P63/mmc V2GaC(0001) on I4/mmm SrO2(001) was studied in ML-r2SCAN+rVV10 with HSE06 band edges (remark: this method failed a lab check), where its Schottky barrier Φ_n equals 2.93 eV.